Estimated by a model fitted to DFT

[ML-predicted HSE06] 4H-SiC in P63mc, Al at a Si site paired with In in place of one Si atom (remark: shallow levels aren't counted): ε(0/-1) − E_V = 0.35 eV